Rough figures, taken from calculations and perturbed at random

A complex of W occupying one Hf site and a single Si atom replacing Hf at nearest-neighbour separation in monoclinic HfO2 was studied in approximate HSE06 (remark: some electrons of Si_Hf–W_Hf(-3) may be the host's own), where its position of the -3/-4 level above the VBM equals 5.4 eV.